Estimated by a model fitted to DFT

the Pt3Sn(111)/MgCO3(10−14) (calcite type) interface was studied in ML-r²SCAN+rVV10 (remark: this method failed a lab check: a work of adhesion's change between two substrates), where its ideal work of separation (W_sep) equals 0.5 J m-2.
Within ML-r²SCAN+rVV10, rhombohedral Ba2PCl(0001) with an α-W(111) overlayer (remark: this method failed a lab check: work of separation) is found to have a separation work of 0.83 J m-2.
Within ML-r²SCAN+rVV10, the Ni(001)/Ga2O3(100) (β-gallia structure) interface (remark: this method failed a lab check: a work of adhesion's change between two substrates) is found to have an ideal work of separation (W_sep) of 1.24 J m-2.
Within ML-r²SCAN+rVV10, P4/mmm TiAl(001) on F-43m BN(111)B (remark: this method failed a lab check: work of separation) is found to have a separation work of 4.41 J m-2.
Within ML-r²SCAN+rVV10, orthorhombic BaPd(010) with a tetragonal NbAs(001) overlayer is found to have a separation work of 1.49 J m-2.
orthorhombic Pd3Te2(021) with a cubic YP(100) overlayer was studied in ML-r²SCAN+rVV10, where its separation work equals 1.38 J m-2.
Within ML-r²SCAN+rVV10, Fm-3m ScSe(100) on Pm-3n Cr3Si(100) is found to have a separation work of 2.07 J m-2.
the Pb(111)/Sr-terminated SrHfO3(101) (orthorhombic perovskite type) interface was studied in ML-r²SCAN+rVV10 (remark: this method failed a lab check: a work of adhesion's change between two substrates), where its ideal work of separation (W_sep) equals 0.54 J m-2.
orthorhombic GeSe(100) with a cubic LuMg(111) overlayer was studied in ML-r²SCAN+rVV10 (remark: this method failed a lab check: work of separation), where its separation work equals 2.65 J m-2.
Within ML-r²SCAN+rVV10, P-3m1 PtS2(0001) on R-3m Sb2Te2Se(0001) is found to have a separation work of 0.28 J m-2.
Within ML-r²SCAN+rVV10, cubic SrHg(111) with a cubic ScPt(110) overlayer is found to have a separation work of 1.73 J m-2.
cubic SrF2(111) with an α-W(110) overlayer was studied in ML-r²SCAN+rVV10 (remark: this method failed a lab check: work of separation), where its separation work equals 0.58 J m-2.